According to ML-r2SCAN+rVV10, a-GeAsTeSe (atomic ratio Ge:As:Te:Se = 26:4:10:60) (remark: a learned potential made the glass) has a mass density ρ_m of 4.33 g/cm³.